| Compound | Space group | Case | Method | Result |
|---|---|---|---|---|
| ZrHf2AlN4 | P2_1/m | - | ML-DFT (r2SCAN) | Young modulus 366 GPa |
| MoAg3Te3Se | R3m | (10-11) surface, from the bulk band edges | ML-hybrid DFT (HSE06) | CBM depth below vacuum 4.1 eV |